# Approximate values from a learned model for known or invented materials (not simulated directly)

When Al2TaO5F (Pca21) is calculated with ML-r2SCAN, the CBM effective mass is 2.31 m₀.
We ran ML-r2SCAN on PdNi2V9Ti3 (No. 71) and found that its bulk modulus is 178 GPa.
When Er2Te5O13 (No. 2) is calculated with ML-r2SCAN, the low-frequency dielectric constant is 19.9.
When a neutral missing O atom (V_O) in FeMnAc2O6 (No. 65) (oxygen chemical potential at its upper limit) is calculated with ML-r2SCAN+U, the defect formation enthalpy ΔH_f is 4.30 eV.